Surrogate-model predictions

wurtzite GaN in P63mc, Nb_Ga-Ga_i pair; ML-predicted HSE06; equilibrium binding energy at the valence band's top -2 eV
4H-SiC, complex of platinum at a carbon site and an oxygen atom at an interstitial site; ML-predicted HSE06 (remark: shallow levels aren't counted); ε(+2/+1) − E_V 0.99 eV
zinc-blende GaP in F-43m, Mg on Ga's site next to interstitial vanadium (V, which isn't a vacancy); surrogate hybrid DFT (HSE06); pair binding energy (Mg_{Ga}⁻ + vanadiumᵢ²⁺ -> (Mg_{Ga}-vanadiumᵢ)⁺, > 0 is attractive) 1.02 eV
zinc-blende GaAs in F-43m, single Si atom replacing Ga adjacent to substitutional P on the As site; estimated HSE06; binding energy (positive if they attract) (P_As(0) + Si_Ga(+1) → P_As–Si_Ga(+1)) -0.04 eV